Machine-learning estimates for materials that may not exist.

We ran ML-DFT (r2SCAN) on LaCo₂Sn₂(114) [I4/mmm, #139] and found that its tensile surface stress averaged over directions is 0.43 N/m. We ran ML-r2SCAN+rVV10 on the (101) surface of La4N2S3 [C2/c] and found that its tensile surface stress averaged over directions is 0.70 N/m. When the (101̄) surface plane of dolerophanite (Cu₂SO₅) is calculated with ML-DFT (r2SCAN), the tensile surface stress averaged over directions is 0.58 N/m. When the (001) surface of Y3GaTe2 [Immm] is calculated with ML-r2SCAN+rVV10, the tensile surface stress averaged over directions is 0.69 N/m. We ran ML-DFT (r2SCAN) on Tl₃In₂AuF₁₈(010) [P1̄, #2] and found that its tensile surface stress averaged over directions is 0.39 N/m. When Ni₂CoMoO₆(010) [P2/c, #13] is calculated with ML-DFT (r2SCAN), the tensile surface stress averaged over directions is 0.35 N/m. When CaIn₂O₄(210) [P4₁22, #91] is calculated with ML-DFT (r2SCAN), the tensile surface stress averaged over directions is 0.61 N/m. We ran ML-DFT (r2SCAN) on the (001) surface of Ag5InSn [P21/m] and found that its tensile surface stress averaged over directions is 0.96 N/m. We ran ML-DFT (r2SCAN) on InGe₄S₈(100) [F4̄3m, #216] and found that its tensile surface stress averaged over directions is 0.72 N/m. When Co₂Al₂Ge(101̄1) [P3̄m1, #164] is calculated with ML-DFT (r2SCAN), the tensile surface stress averaged over directions is 1.35 N/m. When CH₅La₉Cl₅Cs(100) [P4/nmm, #129] is calculated with ML-r2SCAN+rVV10, the tensile surface stress averaged over directions is 0.33 N/m. We ran ML-DFT (r2SCAN) on Zr₅Mn₄(101̄0) [P6₃/mcm, #193] and found that its tensile surface stress averaged over directions is 0.77 N/m. When the (111) surface of Ra2SrPtSe4 [P2/m] is calculated with ML-r2SCAN+rVV10, the tensile surface stress averaged over directions is 0.44 N/m. When La₆Ta₂Fe₆Bi₄N₃(311̄) [C2/m, #12] is calculated with ML-DFT (r2SCAN), the tensile surface stress averaged over directions is 0.66 N/m. We ran ML-r2SCAN+rVV10 on Ag₂FeSnO₄(110) [Pmn2₁, #31] and found that its tensile surface stress averaged over directions is 0.09 N/m. We ran ML-DFT (r2SCAN) on the (10-10) surface of K3OsNb2O9 [P63/mmc] and found that its tensile surface stress averaged over directions is -0.13 N/m. We ran ML-DFT (r2SCAN) on the (110) surface of CaHf2Pt2 [P4/mbm] and found that its tensile surface stress averaged over directions is 1.32 N/m. We ran ML-DFT (r2SCAN) on Sc₂AsSe(0001) [P6₃/mmc, #194] and found that its tensile surface stress averaged over directions is 0.26 N/m. We ran ML-r2SCAN+rVV10 on Ba₂SnTe₂Se₂(100) [P2₁/m, #11] and found that its tensile surface stress averaged over directions is 0.17 N/m. We ran ML-DFT (r2SCAN) on Cd₅SrO₆(111̄) [C2/m, #12] and found that its tensile surface stress averaged over directions is 1.68 N/m. We ran ML-DFT (r2SCAN) on NiW(010) [Cmcm, #63] and found that its tensile surface stress averaged over directions is 3.57 N/m. We ran ML-r2SCAN+rVV10 on Sr₄Si₃SnP₈(110) [I4̄2d, #122] and found that its tensile surface stress averaged over directions is 0.73 N/m. When Ag₃CuFe₂Pt₈(001) [Pmmm, #47] is calculated with ML-DFT (r2SCAN), the tensile surface stress averaged over directions is 1.82 N/m. We ran ML-DFT (r2SCAN) on BiH₃(101̄1) [P3̄c1, #165] and found that its tensile surface stress averaged over directions is 0.15 N/m. When the (001) surface of CoY [I41/amd] is calculated with ML-DFT (r2SCAN), the tensile surface stress averaged over directions is 1.11 N/m. We ran ML-DFT (r2SCAN) on the (001) surface of ScRhGa [Pnma] and found that its tensile surface stress averaged over directions is 1.44 N/m. When YbPt(001) [Pnma, #62] is calculated with ML-DFT (r2SCAN), the tensile surface stress averaged over directions is 0.72 N/m. We ran ML-r2SCAN+rVV10 on Cu₂CrTiTe₄(001) [I4̄2m, #121] and found that its tensile surface stress averaged over directions is 0.16 N/m. We ran ML-DFT (r2SCAN) on the (0001) surface of Ca3Mn18Ni6AgS32 [R-3m] and found that its tensile surface stress averaged over directions is 0.41 N/m. We ran ML-DFT (r2SCAN) on La₄SeO₂(112̄3) [R3̄m, #166] and found that its tensile surface stress averaged over directions is 0.64 N/m. When K₃MnH₅(110) [I4/mcm, #140] is calculated with ML-DFT (r2SCAN), the tensile surface stress averaged over directions is -0.02 N/m. When the (110) surface of GaV2Te4 [C2/m] is calculated with ML-DFT (r2SCAN), the tensile surface stress averaged over directions is 0.41 N/m.